These calculated values have been blurred a little, so none is exact

When a nearest-neighbor pair of selenium substituting for sulfur and substitutional fluorine on the sulfur sublattice in bulk 2H-MoS2 is calculated with approximate HSE06, the binding energy (positive if they attract) (F_S(+1) + Se_S(0) → F_S–Se_S(+1)) is -0.08 eV.
We ran approximate HSE06 on a single Si atom replacing N next to substitutional O on the N site in beta-Si3N4 and found that its ε(-1/-2) referenced to the valence band edge is 4.48 eV.